Properties predicted by machine learning for real and hypothetical materials (not calculations).

ML-r2SCAN run on tetragonal Sr2In3AuGa4 (P-4m2, tetragonal) finished: resistivity times mean free path = 19.7 ×10⁻¹⁶ Ω m²